Estimated by a model fitted to DFT

## W(110) (Im-3m) deposited on tetragonal CoGa3(111)
ML-estimated r2SCAN+rVV10 results
work of separation (WoS): 3.6 J/m2

## cubic Mo(110) deposited on orthorhombic NbB(001)
ML-estimated r2SCAN+rVV10 results
work of separation (WoS): 5.14 J/m2

## rhombohedral PdCoO2(01-12) deposited on tetragonal SnF4(001)
ML-estimated r2SCAN+rVV10 results
remark: this method failed a lab check: work of separation
work of separation (WoS): 0.53 J/m2

## Pnma Ni3B(011) on C2221 BaNb2O6(010)
ML-estimated r2SCAN+rVV10 results
remark: this method failed a lab check: work of separation
work of separation (WoS): 1.41 J/m2

## trigonal Ti6O(0001) deposited on cubic BN(100)
ML-estimated r2SCAN+rVV10 results
remark: this method failed a lab check: work of separation
work of separation (WoS): 5.38 J/m2

## Pm-3m TiIr3(110) on I-42d CuGaSe2(110)
ML-estimated r2SCAN+rVV10 results
remark: this method failed a lab check: work of separation
work of separation (WoS): 2.71 J/m2

## tetragonal TiAlN2(001) [rock salt (100)] deposited on cubic CuS2(100)
ML-estimated r2SCAN+rVV10 results
work of separation (WoS): 2 J/m2

## rhombohedral Sb(0001) deposited on cubic Rb2S(111)
ML-estimated r2SCAN+rVV10 results
remark: this method failed a lab check: work of separation
work of separation (WoS): 0.2 J/m2

## tetragonal NbRu(101) deposited on tetragonal ZrSiO4(100)
ML-estimated r2SCAN+rVV10 results
remark: this method failed a lab check: work of separation
work of separation (WoS): 1.51 J/m2

## tetragonal Sn(100) deposited on tetragonal AlGaAs2(100) [zincblende (110)]
ML-estimated r2SCAN+rVV10 results
remark: this method failed a lab check: work of separation
work of separation (WoS): 0.82 J/m2

## cubic InSb(110) deposited on cubic Ar(111)
ML-estimated r2SCAN+rVV10 results
work of separation (WoS): 0.11 J/m2

## Ni(001)/ZnAl2O4(001) interface
ML-estimated r2SCAN+rVV10 results
remark: this method failed a lab check: a work of adhesion's change between two substrates
interfacial cleavage energy: 1.57 J/m2

## cubic Th(111) deposited on tetragonal NbPd3(112)
ML-estimated r2SCAN+rVV10 results
work of separation (WoS): 3.44 J/m2

## Al(111)/VSi-terminated V3Si(001) interface
ML-estimated r2SCAN+rVV10 results
remark: this method has passed no lab check, and failed one on pairs that react
interfacial cleavage energy: 3.25 J/m2

## cubic NiSi2(110) deposited on orthorhombic SrTa2O6(001)
ML-estimated r2SCAN+rVV10 results
remark: this method failed a lab check: work of separation
work of separation (WoS): 1.19 J/m2

## orthorhombic NiSi(111) deposited on cubic PrHg(100)
ML-estimated r2SCAN+rVV10 results
work of separation (WoS): 3.19 J/m2